# Values estimated by a neural network (not first-principles results)

Formula; Method; Remark; Work of separation [J/m²]
RuAl(110) on TaN(110) (rock salt structure); ML-r2SCAN+rVV10; this method failed a lab check; 4.15
AgMg(110)/InTaO₄(010) interface; ML-r2SCAN+rVV10; this method failed a lab check; 1.61
Pt(111)/SrMoO₄(112) interface; ML-r2SCAN+rVV10; this method failed a lab check; 0.74
W(110)/Li₂O(110) interface; ML-r2SCAN+rVV10; this method failed a lab check; 1.53